Formula, Theory, Remark, Threshold voltage shift [V]
a-SiO2/a-HfO2 interface with La–Cr oxide interlayer (cation ratio 50:50), ML-r2SCAN, a learned potential made the glass; this method failed a lab check; the HfO2 is largely crystalline, -0.449
stack with Sn oxide between amorphous SiO2 and amorphous HfO2 at a coverage of 10.9×10¹⁴ cations/cm², ML-r2SCAN, a learned potential made the glass; this method failed a lab check; the HfO2 is largely crystalline, -0.016
stack with Bi oxide between amorphous SiO2 and amorphous HfO2 at a coverage of 3.6×10¹⁴ cations/cm², ML-r2SCAN, a learned potential made the glass; this method failed a lab check; the HfO2 is largely crystalline, -0.719
"(Li,Zr)Ox-inserted amorphous SiO2/HfO2 at a cation dose of 3.6×10¹⁴ cm⁻² (50% Li, 50% Zr)", ML-r2SCAN, a learned potential made the glass; this method failed a lab check; the HfO2 is largely crystalline, -0.561
stack with W oxide between amorphous SiO2 and amorphous HfO2 at a coverage of 10.9×10¹⁴ cations/cm², ML-r2SCAN, a learned potential made the glass; this method failed a lab check; the HfO2 is largely crystalline, -0.222
a-SiO2/a-HfO2 interface with B–Po oxide interlayer (cation ratio 75:25), ML-r2SCAN, a learned potential made the glass; this method failed a lab check; the HfO2 is largely crystalline, -0.756
a-SiO2/a-HfO2 interface with P–Be oxide interlayer (cation ratio 75:25), ML-r2SCAN, a learned potential made the glass; this method failed a lab check; the HfO2 is largely crystalline, -0.312
amorphous SiO2/HfO2 with an oxide layer of 75% Sc and 25% B, ML-r2SCAN, a learned potential made the glass; this method failed a lab check; the HfO2 is largely crystalline, -0.127